Please note that all values here are machine-learned estimates of the indicated method's results, not actual calculations or measurements. Some random noise has been added.

Here the binding energy (cost of moving the two defects far apart, all species neutral) for Sb occupying one Sn site and a single Co interstitial on neighbouring sites in SnO (P4/nmm) is given by ML-predicted HSE06 as 0.3 eV.
This section concerns a pair of adjacent defects in zinc-blende ZnSe comprising the Si_Se substitutional defect and one As atom in place of a host Zn atom, whose neutral-pair binding energy in ML-predicted HSE06 is 3.2 eV.
Q: What is the ML-predicted HSE06 pair binding strength (energy by which the neutral pair lies below its separate neutral constituents) for Cr at an interstitial site and the Sr_Ga substitutional defect in adjacent positions in the In0.5Ga0.5As, with In and Ga in alternate (001) planes (the real alloy is mostly random) lattice? A: 1.7 eV.
At the ML-predicted HSE06 level, the binding energy for the first-neighbour pair formed by Nb on the Ga sublattice and interstitial Ag in zinc-blende GaP (remark: all defects neutral) is about 1.4 eV.
Entry for Ti on the Sc sublattice with interstitial Cl as its nearest neighbour in Sc2O3 (Ia-3) (remark: all defects neutral): ML-predicted HSE06 pair binding energy = about 4.71 eV.
If you need the defect-pair binding energy for the Ag interstitial captured by the O monovacancy in zircon, ZrSiO4 (remark: all defects neutral), ML-predicted HSE06 gives about 3.18 eV.
Modelling the Al-on-Mo substitution paired with one H atom in place of a host S atom at nearest-neighbour distance in MoS2 (P63/mmc) with ML-predicted HSE06, one finds that the neutral complex binding energy is 0.7 eV.
Modelling an extra C atom between lattice sites with one Bi atom in place of a host O atom as its nearest neighbour in SrTiO3 (I4/mcm) (remark: all defects neutral) with ML-predicted HSE06, one finds that the defect-defect binding energy is about 1.4 eV.
According to ML-predicted HSE06, the pair dissociation energy (energy needed to split the neutral pair into isolated neutral defects) for a single Pt interstitial immediately neighbouring substitutional La on the Al site in AlN (P63mc) equals 0.24 eV.
